Predictions of a model fitted to DFT for materials that may not exist (not first-principles results)

Li₂In₂BiSb (#129)
functional: ML-r2SCAN+rVV10
bulk modulus: 35.7 GPa

CaLa3Bi2 (P-4m2)
functional: ML-r2SCAN+rVV10
bulk modulus: 45.6 GPa